Surrogate-model predictions

crystal, theory, remark, W_sep [J m⁻²]
dysprosium(10-10) (P63/mmc) deposited on titanium diantimonide (110) (I4/mcm), surrogate r2SCAN+rVV10, -, 2.51
rubidium hexachloroplatinate (100) (Fm-3m) deposited on Ba2ZnSb2(010) (Ibam), surrogate r2SCAN+rVV10, -, 0.54
vanadium nitride (100) (Fm-3m) deposited on potassium chloride (110) (Fm-3m), surrogate r2SCAN+rVV10, this method failed a lab check: work of separation, 0.37
trinickel silicide (110) (Pm-3m) deposited on LaCd(110) (Pm-3m), surrogate r2SCAN+rVV10, -, 3.52
tungsten ditelluride (001) (Pmn21) deposited on pentatantalum trisilicide (101) (I4/mcm), surrogate r2SCAN+rVV10, -, 1.51
tantalum diarsenide (20-1) (C2/m) deposited on PtSn2(111) (Fm-3m), surrogate r2SCAN+rVV10, -, 1.23
SiGe(110) (F-43m) deposited on KYS2(10-14) (R-3m), surrogate r2SCAN+rVV10, -, 0.66
P-3m1 Ta2C(01-11) on P-3m1 Mg3Nb6O11(0001), surrogate r2SCAN+rVV10, this method failed a lab check: work of separation, 1.27
niobium phosphide (103) (I41md) deposited on lithium(110) (Im-3m), surrogate r2SCAN+rVV10, -, 2.32
P-6m2 MoP(0001) on Fm-3m Rb2O(111), surrogate r2SCAN+rVV10, this method failed a lab check: work of separation, 0.85
BaNbO3(110) (Pm-3m) deposited on tantalum phosphide (101) (I41md), surrogate r2SCAN+rVV10, -, 1.44
tin disulfide (0001) (P-3m1) deposited on Cu2MgSiS4(010) (Pmn21), surrogate r2SCAN+rVV10, -, 0.32
nickel nitride (10-11) (P6322) deposited on potassium hydride (100) (Fm-3m), surrogate r2SCAN+rVV10, this method failed a lab check: work of separation, 1.39
titanium diboride (0001) (P6/mmm) deposited on rhenium(10-10) (P63/mmc), surrogate r2SCAN+rVV10, -, 6.05
TiTc(100) (Pm-3m) deposited on cobalt disilicide (110) (Fm-3m), surrogate r2SCAN+rVV10, -, 4.67
R-3m KTbS2(0001) on Cmcm AgCuS(100), surrogate r2SCAN+rVV10, -, 0.45
neodymium monotelluride (100) (Fm-3m) deposited on zinc oxide (10-10) (P63mc), surrogate r2SCAN+rVV10, this method failed a lab check: work of separation, 1.3
Cr5B3(112) (I4/mcm) deposited on NbIr(110) (P4/mmm), surrogate r2SCAN+rVV10, -, 5.35
Fm-3m Pd(111) on Fd-3m YNi2(111), surrogate r2SCAN+rVV10, -, 4.06
platinum manganese (101) (P4/mmm) deposited on cobalt disilicide (110) (Fm-3m), surrogate r2SCAN+rVV10, -, 3.54
lanthanum dihydride (111) (Fm-3m) deposited on InSiTe3(0001) (P-31m), surrogate r2SCAN+rVV10, this method failed a lab check: work of separation, 1.55
Pm-3m K3OI(100) on I4/mcm Ba3SiO5(001), surrogate r2SCAN+rVV10, -, 1.01
LaCuO3(11-20) (R-3c) deposited on aluminum(100) (Fm-3m), surrogate r2SCAN+rVV10, -, 4.14
silver(100) (Fm-3m) deposited on ruthenium aluminide (111) (Pm-3m), surrogate r2SCAN+rVV10, -, 2.72
Ba4Sb2O(001) (I4/mmm) deposited on barium magnesium niobate (01-11) (P-3m1), surrogate r2SCAN+rVV10, -, 0.97
neodymium orthoborate (101) (Pnma) deposited on zirconia(100) (Pca21), surrogate r2SCAN+rVV10, -, 1.65
Pnma Nb2C(100) on Fm-3m Ac(100), surrogate r2SCAN+rVV10, -, 2.43
VRh3(110) (Pm-3m) deposited on strontium orthotitanate (001) (I4/mmm), surrogate r2SCAN+rVV10, this method failed a lab check: work of separation, 1.72
interface between tin(100) and lanthanum indate (010), surrogate r2SCAN+rVV10, this method failed a lab check: a work of adhesion's change between two substrates, 1.66
Fd-3m PrMg2(110) on I-42d ZnSnSb2(110), surrogate r2SCAN+rVV10, this method failed a lab check: work of separation, 1.97
CoGa3(111) (P42/mnm) deposited on Sb2Te(0001) (P-3m1), surrogate r2SCAN+rVV10, -, 0.91
lanthanum monosulfide (100) (Fm-3m) deposited on Ru4Si3(001) (Pnma), surrogate r2SCAN+rVV10, -, 2.45